Within ML-r2SCAN+rVV10, monolayer MoTe2 on Pt(111) is found to have an unrelaxed work of separation W_sep of 1.41 J/m2.